Machine-learning estimates, not calculations

## Pt3Ge2(100) (Pnma)/SrSn(010) (Cmcm)
ML-predicted r2SCAN+rVV10 results
W_sep: 1.98 J/m²

## Ga2O3(100) (β-gallia type)/AgMg(110) interface
ML-predicted r2SCAN+rVV10 results
remark: this method failed a lab check: a work of adhesion's change between two substrates
W_sep: 0.79 J/m²

## Cccm SrGa2Te4(110) on P63/mmc InGaO3(10-10)
ML-predicted r2SCAN+rVV10 results
W_sep: 1.09 J/m²

## Pm-3m HoTl(110) on P-3m1 CaZn2As2(10-11)
ML-predicted r2SCAN+rVV10 results
remark: this method failed a lab check: work of separation
W_sep: 1.25 J/m²

## I4/mmm ZrH2(101) on I41md NbP(103)
ML-predicted r2SCAN+rVV10 results
W_sep: 2.51 J/m²

## Sr(001) on GeO2(110) (rutile structure)
ML-predicted r2SCAN+rVV10 results
remark: this method failed a lab check: a work of adhesion's change between two substrates
W_sep: 2.02 J/m²

## WSi2(110) (I4/mmm)/NbRu(101) (P4/mmm)
ML-predicted r2SCAN+rVV10 results
W_sep: 4.79 J/m²

## La(001) on PtSi(111) (MnP structure)
ML-predicted r2SCAN+rVV10 results
remark: this method has passed no lab check, and failed one on pairs that react
W_sep: 3.1 J/m²

## ScRh3(100) (Pm-3m)/CaCd2As2(0001) (P-3m1)
ML-predicted r2SCAN+rVV10 results
remark: this method failed a lab check: work of separation
W_sep: 2.47 J/m²

## F-43m BN(110) on Fm-3m Na2Te(110)
ML-predicted r2SCAN+rVV10 results
W_sep: 0.58 J/m²

## GeF2(100) (P2_12_12_1)/InBO3(10-14) (R-3c)
ML-predicted r2SCAN+rVV10 results
W_sep: 0.78 J/m²

## Zr5Te4(110) (I4/m)/IrO2(110) (P4_2/mnm)
ML-predicted r2SCAN+rVV10 results
W_sep: 2.56 J/m²

## Pm-3m AuZn(100) on F-43m GaP(110)
ML-predicted r2SCAN+rVV10 results
remark: this method failed a lab check: work of separation
W_sep: 1.54 J/m²

## PtCoO2(0001) (R-3m)/RbCl(100) (Fm-3m)
ML-predicted r2SCAN+rVV10 results
remark: this method failed a lab check: work of separation
W_sep: 0.86 J/m²

## Nb5Se4(100) (I4/m)/MgB2(10-11) (P6/mmm)
ML-predicted r2SCAN+rVV10 results
W_sep: 0.68 J/m²

## P63/mmc Ru(0001) on P6/mmm Li3N(10-10)
ML-predicted r2SCAN+rVV10 results
remark: this method failed a lab check: work of separation
W_sep: 1.61 J/m²